potassium molybdenum antimonide (KMo2Sb2) (I4/mmm, No. 139) | ML-r²SCAN+rVV10 | heat of formation -0.12 eV per atom
monoclinic Y2Si2O7(010)/cubic BAs(110) stack | ML-r²SCAN+rVV10 (remark: this method failed a lab check) | separation work 0.62 J/m2
Ti3Ni4Ga2 intermetallic (P-3m1, No. 164) | ML-r²SCAN | B_0 169 GPa
Mn3MoWO8 (R-3) | ML-HSE06 | electronic dielectric constant 5.95
silver molybdenum oxide (Ag2MoO4) (Cm, No. 8) | ML-HSE06 (remark: without LO-TO splitting) | maximum zone-center phonon frequency (no LO-TO splitting) 901 cm-1
scandium zirconium manganese arsenide (Sc3Zr3MnAs2) (P-62m, No. 189) | ML-r²SCAN | heat of formation -0.73 eV per atom
Li2YSbS4 (Imma, No. 74), praseodymium at the lithium position | ML-HSE06 (remark: further charges may be stable; 4f levels left out) | (+1/0) thermodynamic transition level above the valence band edge 1.95 eV
thallium cadmium nickel bromide (Tl2Cd2NiBr8) (P-1, No. 2) | ML-HSE06 | predicted E_gap 3.03 eV
bilayer of NbTe2 | ML-r²SCAN+rVV10 (remark: this method failed a lab check) | interfacial work of separation 0.452 J/m2
cesium cadmium bromide (Cs2CdBr4) (P21, No. 4) | ML-HSE06 | predicted E_gap 4.53 eV
Rb4MgU3O12 (Im-3m) | ML-r²SCAN | m_h 2.98 m_e
SrB2C2 (I4/mcm, No. 140) | ML-r²SCAN | electronic dielectric constant 11.8
orthorhombic Ag2GeO3(001) with an orthorhombic InOF(011) overlayer | ML-r²SCAN+rVV10 with HSE06 band edges | barrier height for holes going from the film to the substrate -1.58 eV
sodium cadmium oxide (Na2CdO2) (Pbcn, No. 60), sodium interstitial | ML-r²SCAN with HSE06 band edges (remark: further charges may be stable) | (+1/0) thermodynamic transition level above the valence band edge 2.30 eV
RbVCl2F2 (Cmmm, No. 65) | ML-r²SCAN+U | effective mass of electrons 16.1 m_e
HfAl3/GaN(0001) metal-semiconductor junction | ML-r²SCAN with HSE06 band edges (remark: this method failed a lab check) | barrier height Φ_Bn 0.29 eV
Ba5Sr5Pt2O12 (P212121) | ML-r²SCAN and HSE06 | static dielectric constant κ 18.3
HfO2 with a CoTa overlayer | ML-r²SCAN (remark: a learned potential made the glass) | unrelaxed work of separation 3.16 J/m2
cesium scandium zinc telluride (CsScZnTe3) (Cmcm, No. 63), T/K = 300 | ML-r²SCAN+rVV10 | κ_L (isotopically pure) 1.34 W/mK
barium gold indium germanide (Ba3AuIn3Ge2) (P-62m, No. 189) | ML-r²SCAN | predicted E_gap 0.00 eV
BiScO3/NaNbO3 heterojunction, strained to BiScO3 (001) | an ML model of a dielectric-dependent hybrid + SOC (remark: this method failed a lab check) | barrier height for electrons going from the first layer to the second layer -0.89 eV
MnCuBe6 intermetallic (R-3m, No. 166) | ML-r²SCAN | intraband plasma frequency 4.10 eV
amorphous (Si0.56Hf0.44)O2 | ML-r²SCAN (remark: a learned potential made the glass) | ε(0) 8.2
amorphous As-Se-S-Ge (25 at.% Se, 24 at.% S and 23 at.% Ge, balance As) | ML-r²SCAN+rVV10 (remark: a learned potential made the glass) | density ρ 3.94 g/cm3
Li2VHPt2 (P-3m1, No. 164) | ML-r²SCAN | heat of formation -0.53 eV per atom
amorphous As-Ge (14 at.% Ge, balance As) | ML-r²SCAN (remark: a learned potential made the glass) | ε(0) 15.4
lithium hafnium nitride (LiHf3N4) (Pm-3m, No. 221) | ML-r²SCAN | bulk resistivity at room temperature 16.2 micro-ohm cm
Ag (P63/mmc, No. 194), dilute-limit Ge incorporation | ML-r²SCAN | ΔH_sol (elemental solute reference) 0.40 eV
potassium tin bromide (KSnBr3) (R-3, No. 148), (10-10) surface plane | ML-r²SCAN+U+rVV10 | ionization energy 5.87 eV
Cs2Cu2TiGeS6 (P-1, No. 2) | ML-r²SCAN+rVV10 | predicted E_gap 1.46 eV
calcium niobium oxide (CaNb2O4) (Pbcm, No. 57), (010) surface plane, from the bulk band edges | ML-r²SCAN | ionization energy 1.93 eV
1L-TiS3 in contact with VS2 | ML-r²SCAN+rVV10 | unrelaxed work of separation W_sep 0.31 J/m2